Compound, Method, Remark, Work of separation [J/m2]
BaNiO3(10-10)/RuAl2(001), ML-r2SCAN+rVV10, this method failed a lab check, 1.75
Ta2AlC(0001)/MgF2(110), ML-r2SCAN+rVV10, this method failed a lab check, 0.89
Mo(111)/ZrTe3(001), ML-r2SCAN+rVV10, this method failed a lab check, 2.16
NbGa3(001)/Cu2CdSiTe4(001), ML-r2SCAN+rVV10, this method failed a lab check, 1.34
Li3P(0001)/hexagonal MoTe2(0001), ML-r2SCAN+rVV10, this method failed a lab check, 0.38
NiTe2(0001)/Sr2TiO4(001), ML-r2SCAN+rVV10, this method failed a lab check, 0.41
Y2SiO5(10-1)/InP(111)B, ML-r2SCAN+rVV10, this method failed a lab check, 0.92
Fd-3m MgAl2O4(110) on Fddd Ag2SeO4(001), ML-r2SCAN+rVV10, this method failed a lab check, 1.39
Pca21 Bi2MoO6(120) on Fm-3m BaTe(100), ML-r2SCAN+rVV10, this method failed a lab check, 0.60
Pbcn MgTe2O5(110) on Fm-3m PbS(111), ML-r2SCAN+rVV10, this method failed a lab check, 0.38
P-6m2 MoP(10-11) on Fm-3m Ag(100), ML-r2SCAN+rVV10, this method failed a lab check, 2.41
ThOTe(001)/GaP(100), ML-r2SCAN+rVV10, this method failed a lab check, 0.48
Ti3B4(001)/cubic GeTe(100), ML-r2SCAN+rVV10, this method failed a lab check, 2.38
P212121 BaSiO3(001) on Fm-3m CaO(100), ML-r2SCAN+rVV10, this method failed a lab check, 0.62
P4/mbm Nb3Si2(100) on Fm-3m CaO(100), ML-r2SCAN+rVV10, this method failed a lab check, 1.38
Sn(101)/NiAl(110), ML-r2SCAN+rVV10, this method failed a lab check, 1.79